Rough figures, taken from calculations and perturbed at random.

Checked the approximate r2SCAN (VASP, relaxed) segregation energy E_seg from the bulk for Sb for Si in plane 3 (site 1, with 1 Ge and 3 Si as neighbours) at a contact of amorphous Ti0.33(Si,Ge)0.67 on Si0.5Ge0.5, sample 3 and got -0.12 eV.
As for P-3m1 La2O2Se(0001) on R-3m RbSmO2(0001) (remark: 4f levels left out), the ΔE_v (La2O2Se relative to RbSmO2) with approximate r2SCAN+rVV10 with HSE06 band edges comes out at about -1.90 eV.
Method: approximate r2SCAN+rVV10 with HSE06 band edges; property: ΔE_c (MoS2 relative to MoTe2); structure: 1L-MoS2/1L-MoTe2; value: -0.18 eV.
The approximate DFT-HSE06 data give the binding energy E_b (P_Se^- + V_W^- ⇌ (P_Se-V_W)^2-, positive means attraction) for Se-site P neighboring a W vacancy in 2H-tungsten diselenide (remark: P_Se–v_W can rearrange into a lower defect) as -0.35 eV.
Note that the approximate r2SCAN+rVV10 with HSE06 band edges ΔE_c (MoTeS relative to CdI2) for 1L-MoTeS/1L-CdI2 is about -0.6 eV.
[approximate r2SCAN+rVV10 with HSE06 band edges] The ΔE_c (ZrNCl relative to phosphorene) for 1L-ZrNCl/1L-phosphorene is about -1.0 eV.
Entry for O-site N neighboring Ga-site Sn in IGZO (InGaZnO4) (P2/m, ordered alloy): approximate DFT-r2SCAN lowest energy found relative to the nearest-neighbour configuration for defects 3.79 Å apart in charge state 0 = about 0.54 eV.
We consider Zr-site Ga neighboring Zr-site Ta in monoclinic zirconia, for which the approximate DFT-r2SCAN lowest energy found relative to the nearest-neighbour configuration for defects 4.56 Å apart in charge state 0 is about 0.1 eV.
Applied to O-site N in ordered Hf0.5Zr0.5O2 (Pc, ordered alloy), approximate DFT-HSE06 gives the metastable (4+/3+) CTL below the CBM as about 4.31 eV.
For the work of separation per unit area of a film of chalcopyrite-type CuPN2(110) on cubic LiI(110), approximate r2SCAN+rVV10 yields 0.40 J/m².
The approximate DFT-r2SCAN result for the lowest energy found relative to the nearest-neighbour configuration for defects 3.87 Å apart in charge state +1 of Ti-site Al neighboring an O vacancy in anatase (titanium dioxide) is 0.35 eV.
When an interfacial B_Ge or B_Si defect in the Si0.5Ge0.5/Si(111) heterostructure (0.65×10¹⁴ cm⁻²) (remark: the alloy is an ordered stand-in) is treated with approximate DFT-r2SCAN, the impurity energy at the interface relative to the Si interior is -0.21 eV.
For crystalline Nb3Ni/amorphous ZrO2, with 7 O/nm² at the interface (remark: a learned potential made the glass), the unrelaxed interfacial separation energy per unit area at the approximate DFT-r2SCAN level of theory is 2.60 J/m².
In approximate DFT-r2SCAN, the impurity energy at the interface relative to the Ge interior associated with the Si0.5Ge0.5/Ge(001) interface containing Li interstitials (1.55×10¹⁴ cm⁻²) (remark: the alloy is an ordered stand-in) is about -0.1 eV.
In the approximate DFT-HSE06 description of Cd_Al or Cd_Ga at the AlN/GaN(0001) interface (2.85×10¹⁴ cm⁻²), the partitioning energy (bulk AlN minus bulk GaN) is about 0.0 eV.
